Crystal  Symmetry  Case  Functional  Result
NaNi12O13  R-3  -  ML-r²SCAN  bulk modulus 199 GPa
TcN2  Cmcm  (130) surface  ML-r²SCAN  work function 4.88 eV